Machine-learning estimates, not calculations

Formula & Space group & Case & Theory & Result \\
\hline
4H-CSi & P6$_3$mc & Se–Te complex (Se$_\text{Si}$–Te$_\text{Si}$) & ML-predicted HSE06 & binding energy (positive if they attract) (Se_Si(0) + Te_Si(+2) → Se_Si–Te_Si(+2)) 0.46 eV \\
TeZn & - & Zn-vacancy-assisted migration of Zn-site Sn, q = 0 & surrogate r2SCAN & migration barrier 1.5 eV \\